Estimates for ideal, clean interfaces

| formula | method | remark | interfacial work of separation [J/m2] |
|---|---|---|---|
| orthorhombic BaPd(010)/tetragonal Ba₂HfS₄(001) | estimated r²SCAN+rVV10 | this method failed a lab check: work of separation | 0.6 |
| L12 ThRh₃(110)/orthorhombic CoGe₂(110) | estimated r²SCAN+rVV10 | - | 4.25 |
| hexagonal CrSb(101̄0)/tetragonal NbTe₄(100) | estimated r²SCAN+rVV10 | - | 0.51 |
| cubic YbHg(110)/trigonal CaMg₂Sb₂(0001) | estimated r²SCAN+rVV10 | this method failed a lab check: work of separation | 1.17 |